Surrogate-model predictions

monoclinic HfO2 in P21/c, Mn on Hf's site next to Nb on Hf's site by ML-estimated HSE06 -> binding energy of the complex (> 0 is attractive) for (Mn_Hf-Nb_Hf)[1-] from Mn_Hf[2-] + Nb_Hf[1+] 0.71 eV